Machine-learned estimates follow: all values approximate what the named method would give, and none is a calculation or measurement. Some random noise has been added.

Here the binding energy (cost of moving the two defects far apart, all species neutral) for Bi on the Zn sublattice with interstitial W as its nearest neighbour in zinc-blende ZnTe is given by surrogate HSE06 as 1.05 eV.
Going by surrogate HSE06, the binding energy (separated minus paired, all defects neutral) for a pair of adjacent defects in α-Al2O3 comprising an interstitial Zn atom and a single N atom replacing O should be about 5.36 eV.
Note that the surrogate HSE06 pair binding energy (energy of the isolated neutral defects minus that of the neutral pair) for the first-neighbour pair formed by N on the Te sublattice and an extra B atom between lattice sites in CdTe is 4.3 eV.
The short answer is that the surrogate HSE06 binding energy (energy released when two neutral defects form a neutral pair) for Ta at an interstitial site and Se substituting for As in adjacent positions in the zinc-blende AlAs lattice is 0.21 eV.
For a pair of adjacent defects in TiO2 (I41/amd) comprising an extra Ni atom between lattice sites and the Cu interstitial, we find the surrogate HSE06 complex binding energy (sum of the two neutral formation energies minus that of the neutral pair) to be about 0.1 eV.
